Read every value below as a machine-learned estimate of what the stated method would give, not as a calculation or measurement. Some random noise has been added.

For Bi on O's site next to F on O's site in rutile GeO2 (P42/mnm), the ML-predicted HSE association energy for neutral pair from neutral constituents (positive means attraction) is 1.4 eV.
Evaluating the association energy (neutral defects, > 0 is attractive) for a chlorine–titanium defect pair (Cl(i)–Ti(i)) in tungstenite (tungsten disulfide) (No. 194) with ML-predicted HSE gives 2.1 eV.
The binding energy (positive if they attract) (between neutral defects) obtained with ML-predicted HSE for interstitial Cl next to interstitial Li in zinc-blende GaAs (F-43m) is 0.6 eV.
The binding energy (neutral defects, positive = bound) for La on Zn's site next to interstitial O in zinc-blende ZnS (F-43m), according to ML-predicted HSE, is about 3.2 eV.
